# Learned estimates of DFT results for known or invented materials (not first-principles results)

ML-r2SCAN meta-GGA run on Zr3Nb6C8 (P-31m, trigonal) finished: heat of formation = -0.81 eV/atom
ML-DD-RSH-CAM run on GdMoO4I (P-1), I vacancy (remark: further charges may be stable) finished: (+1/0) donor level above the valence band = 1.91 eV
ML-r2SCAN meta-GGA run on KNaLaTaO5 (P4/nmm, tetragonal) (remark: without LO-TO splitting) finished: ω_max(Γ) = 822 cm⁻¹
ML-r²SCAN+rVV10 run on amorphous 73.9Al2O3·26.1BaO (remark: a learned potential made the glass) finished: Young's modulus = 109 GPa
ML-HSE06 + SOC run on interface of AlAs with ZnSe on a (001) Zn0.25Mg0.75S substrate (remark: this method failed a lab check) finished: conduction band offset Ec(second layer) − Ec(first layer) = -0.03 eV
ML-r²SCAN+rVV10 run on C6Te2F12 (P21/c, monoclinic), (30-2) slab finished: surface energy = 0.11 J m⁻²
ML-r2SCAN meta-GGA run on GaAs(110)–HfGe2 interface finished: interface energy per unit area = 0.62 J m⁻²
ML-r²SCAN+U and HSE06 run on PdFeSn2O6 (P1, triclinic) finished: optical dielectric constant = 5.09
ML-r2SCAN meta-GGA run on Ba3MgO4 (R-3c) finished: static dielectric constant κ = 26.7
ML-r²SCAN+rVV10 with HSE06 band edges run on I-42m Cu2CdGeSe4(001) on F-43m ScNiBi(100) finished: valence band offset Ev(film) − Ev(substrate) = -0.93 eV
ML-r2SCAN meta-GGA run on Ra2AmF8 (C2/m, monoclinic) finished: bulk modulus B = 55 GPa
ML-r2SCAN meta-GGA run on Mg10Nb2Sn3Pt5 (Fmm2) finished: heat of formation = -0.54 eV/atom